Mg2SiSe4; ML-estimated band gap; 2.8 eV
Figure 3. Structure of Ta0.405Rb0.405ZrSb, whose ML-estimated lattice thermal conductivity is 3.55 W/(m K).
LaSmO3; ML-estimated static dielectric constant; 27
For the model, tetragonal RbGaTe2 (I-42d) gets an ML-estimated band gap E_g of 2.02 eV.